Surrogate-model predictions

rhombohedral perovskite AlLaO3, Mg at the Al position neighboring interstitial Cu | surrogate HSE | binding energy (energy cost of separating the pair) for (Mg_Al-Cu_i) (q = -2) formed from Mg_Al (q = -1) + Cu_i (q = -1): 0.18 eV
tungstenite (WS2) (space group P6_3/mmc), Se at the S position neighboring Te at the S position | ML-estimated HSE | binding energy (energy cost of separating the pair) for E_F at the CBM: -0.11 eV
beta-Si3N4, C at the N position neighboring P at the N position | estimated HSE | binding energy (energy cost of separating the pair) for E_F at midgap: 0.12 eV
cubic diamond (C), Ge at a substitutional site neighboring interstitial F | estimated HSE | binding energy (energy cost of separating the pair) for neutral pair from neutral constituents: 0.41 eV